Q: What does ML-PBEsol give for Sc3ZnIn4 (space group P-4m2, no. 115)?
A: The bulk modulus is 74 GPa.

Q: What does ML-r2SCAN give for In2Pd5O (space group Pbam, no. 55)?
A: The bulk modulus is 157 GPa.